- junction between InxGa1−xAs (x = 0.25) and In0.0625Al0.9375As0.5625Sb0.4375 on a (001) GaAs substrate: ML-HSE06 + spin-orbit coupling (remark: this method failed a lab check) hole barrier from the first layer into the second -0.12 eV
- tetragonal PbClF(001) on top of tetragonal CuBSe2(110): ML-r²SCAN+rVV10 with HSE06 band edges valence offset (film less substrate) -2.66 eV
- tetragonal Ti2Po (space group P4/nmm, tetragonal): ML-r2SCAN meta-GGA shear modulus 21.8 GPa
- rhombohedral SnSb2Te4(0001) on top of rhombohedral RbHoSe2(0001): ML-r²SCAN+rVV10 (remark: this method failed a lab check) work of separation 0.27 J/m²
- orthorhombic SrAg2SiSe4 (space group I222, orthorhombic), Na interstitial: an ML model of the study of a defect (r²SCAN+rVV10, against HSE06's band edges) (remark: further charges may be stable) defect's formation energy in mid-gap, under the growth that favours it 1.69 eV
- amorphous Si55Ca24B21 oxide: ML-r2SCAN meta-GGA (remark: a learned potential made the glass) static dielectric constant 5.99
- orthorhombic RbCa23BiZr3O32 (space group Fmm2, orthorhombic): ML-r2SCAN meta-GGA static dielectric constant 13.6
- tetragonal Ta5Si3(101) on an orthorhombic ZrO2(110) substrate: ML-r²SCAN+rVV10 with HSE06 band edges (remark: this method failed a lab check) electron barrier 1.41 eV